Estimates for ideal, clean interfaces

{"compound": "R-3m Y2C(0001)/P42/mnm IrO2(110)", "method": "ML-r2SCAN+rVV10", "work of separation (WoS) [J/m²]": 5.3}
{"compound": "P63/mmc BaAgP(0001) on F-43m AlP(111)A", "method": "ML-r2SCAN+rVV10", "work of separation (WoS) [J/m²]": 0.6}
{"compound": "C40-structured TaSi2(11−21) with a Nb(110) overlayer", "method": "ML-r2SCAN+rVV10", "remark": "this method has passed no lab check, and failed one on pairs that react", "interfacial cleavage energy [J/m²]": 4.2}
{"compound": "Fm-3m Xe(100)/P42/mnm FeGa3(001)", "method": "ML-r2SCAN+rVV10", "work of separation (WoS) [J/m²]": 0.2}
{"compound": "P63/mcm Hf5Ge3(10-10) on Pm-3m TmIn3(110)", "method": "ML-r2SCAN+rVV10", "work of separation (WoS) [J/m²]": 2.8}
{"compound": "Pm-3m LaSn3(110)/P4/mmm NbIr(100)", "method": "ML-r2SCAN+rVV10", "work of separation (WoS) [J/m²]": 3.4}
{"compound": "Fm-3m Co2MnSn(100)/Pm-3m TmMg(100)", "method": "ML-r2SCAN+rVV10", "work of separation (WoS) [J/m²]": 3.8}
{"compound": "P42/mnm RuO2(110)/Im-3m Mo(110)", "method": "ML-r2SCAN+rVV10", "work of separation (WoS) [J/m²]": 3.9}